Compound, Symmetry, Case, Theory, Remark, Result
PbMn3O7, P21/m, -, ML-r²SCAN+rVV10, -, bulk modulus 112 GPa
PbS2, Pa-3, -, ML-r²SCAN+rVV10, -, hole mass 0.29 m_e
Ca5Ga6O14, Cmc21, Cr on Ga's site, "an ML model of the study of a defect (r²SCAN, against HSE06's band edges)", further charges may be stable, "defect's formation energy in mid-gap, under the growth that favours it 0.6 eV"
MgCu2Zr2, Cmmm, -, ML-DFT-r2SCAN, -, shear modulus 35 GPa
NbTe4Br, C2/c, -, ML-r²SCAN+rVV10, -, hole mass 0.8 m_e
In5Co6, C2/m, -, ML-DFT (LDA), -, formation energy 0.1 eV per atom
CsTlFeCrVO9P, Pnma, -, ML-r²SCAN+U, -, bulk modulus 44 GPa
α-Ta, -, dilute solid solution of palladium, ML-DFT-r2SCAN, -, heat of solution from its element -0.7 eV
Zn7Be7Ge15Sb28P, P-1, -, ML-DD-RSH-CAM with spin-orbit coupling, -, predicted band gap 0.4 eV
Th2N2S, I4/mmm, -, ML-DFT-r2SCAN, -, static dielectric constant 33
TiO2(101) [I4_1/amd] contacted by NiSb2(110), -, -, ML-r²SCAN+rVV10 with HSE06 band edges, this method failed a lab check, electron barrier 0.2 eV
Si24.5Ta12.1O31.7N31.7 glass, -, -, ML-r²SCAN+rVV10, a learned potential made the glass, density 5.1 g/cm³
Pb2NaS3, Immm, -, ML-DFT-r2SCAN, -, plasma frequency 2.9 eV
ordered CdTe0.25S0.75, Pmm2, Tb_Cd center, ML-r²SCAN+rVV10 with HSE06 band edges, further charges may be stable; 4f levels left out, transition level above valence band (+1/0) 1.3 eV
SbSeCl, Pnma, -, ML-DFT-HSE06, -, predicted band gap 2.1 eV
V2Sr3O8, R-3m, W_V center, ML-DFT-HSE06, further charges may be stable, transition level above valence band (+1/0) 4.4 eV
In2AsSe3, P-3m1, -, ML-r²SCAN+D4, -, predicted band gap 0.0 eV
PdTlPS4, I4/mcm, As_S center, ML-DFT-HSE06, further charges may be stable, transition level above valence band (0/-1) 1.0 eV
SnPd8Te2, C2/m, (001) face, ML-RPBE, -, adsorption energy of H by RPBE -0.1 eV
Cr5Si3, I4/mcm, (112) face, ML-DFT-r2SCAN, -, surface energy 1.9 J/m²
Nb3Ge–InAlP2(110) interface, -, -, ML-r²SCAN with HSE06 band edges, this method failed a lab check, electron barrier 1.0 eV
InBiBa2Te5, Cmc2_1, -, ML-r²SCAN+rVV10, -, bulk modulus 32 GPa
amorphous Ta2O5/WS2 monolayer interface, -, -, ML-r²SCAN with hybrid band edges, a learned potential made the glass; this method failed a lab check, electron barrier 0.6 eV
Ti2HfN3, Cmmm, "neutral V_Ti center, Ti-rich limit", ML-DFT-r2SCAN, -, formation energy 2.4 eV